Calculated results with some random noise added

We ran approximate HSE06 on In at a Sn site next to Na on the Sn site in romarchite (SnO) and found that its complex binding energy for total charge -2 is -0.52 eV.
When Al on the Zr site next to La on the Hf site in HfZrO4 in Pc (an ordered alloy) is calculated with approximate HSE06 (remark: the host may rearrange around Al_Zr–La_Hf(0)), the binding energy of the 0 complex is 1.41 eV.
We ran approximate HSE06 on Mn on Ga's site next to Sn on Ga's site in wurtzite GaN in P63mc and found that its binding energy, neutral complex from neutral partners is 1.79 eV.
We ran approximate HSE06 on gallium at a silicon site paired with indium substituting for silicon in silicon and found that its binding energy for all-neutral constituents is 0.31 eV.